Q: What does ML-r²SCAN shifted to the HSE06 gap with spin–orbit coupling give for CsTlTeCl6 (P312)?
A: The direct absorption at 589 nm is 0.0 per μm.

Q: What does ML-r²SCAN+U shifted to the HSE06 gap give for Rb3CrCl6 (Pca21)?
A: The direct absorption at 589 nm is 0.0 per μm.

Task: estimate the ML-r²SCAN+rVV10 shifted to the HSE06 gap result for orthorhombic CaMg4ZnTe6 (Pnnm, no. 58).
Answer: direct absorption at 589 nm 0.1 per μm

Q: What does ML-r²SCAN+rVV10 shifted to the HSE06 gap give for monoclinic Rb2LaNpSe4 (P2/m, no. 10)?
A: The direct absorption at 589 nm is 2.5 per μm.

Q: What does ML-r²SCAN+rVV10 shifted to the HSE06 gap give for orthorhombic Na2Ag2CaBr6 (Amm2, no. 38)?
A: The direct absorption at 589 nm is 0.0 per μm.

Task: estimate the ML-r²SCAN+rVV10 shifted to the HSE06 gap result for C18H26N2O20Ho2 (P-1).
Answer: direct absorption at 589 nm 0.0 per μm

Q: What does ML-r²SCAN+rVV10 shifted to the HSE06 gap give for SrCaSb2Te6 (P1)?
A: The direct absorption at 589 nm is 39.0 per μm.

Q: What does ML-r²SCAN shifted to the HSE06 gap give for monoclinic Ba2CePuO6 (Pm, no. 6)?
A: The direct absorption at 589 nm is 0.0 per μm.

Q: What does ML-r²SCAN+rVV10 shifted to the HSE06 gap give for monoclinic AsS4 (C2/c, no. 15)?
A: The direct absorption at 589 nm is 0.0 per μm.

Task: estimate the ML-r²SCAN+rVV10 shifted to the HSE06 gap result for monoclinic C17H19ClGe2S (Pc, no. 7).
Answer: direct absorption at 589 nm 0.0 per μm

Q: What does ML-r²SCAN+rVV10 shifted to the HSE06 gap give for orthorhombic AgVMoS4 (Cmcm, no. 63)?
A: The direct absorption at 589 nm is 24.0 per μm.

Task: estimate the ML-r²SCAN+rVV10 shifted to the HSE06 gap result for triclinic C9H4ClCeN2O8 (P-1, no. 2).
Answer: direct absorption at 589 nm 0.0 per μm

Q: What does ML-r²SCAN shifted to the HSE06 gap give for tetragonal TeS (I41md, no. 109)?
A: The direct absorption at 589 nm is 11.6 per μm.

Q: What does ML-r²SCAN+rVV10 shifted to the HSE06 gap give for monoclinic CsNa2Au3Br8Cl4 (Cc, no. 9)?
A: The direct absorption at 589 nm is 0.1 per μm.

Q: What does ML-r²SCAN+rVV10 shifted to the HSE06 gap give for Cu2TeSe2S (Cc)?
A: The direct absorption at 589 nm is 45.1 per μm.

Task: estimate the ML-r²SCAN shifted to the HSE06 gap result for SrPdO3 (P63mc).
Answer: direct absorption at 589 nm 0.0 per μm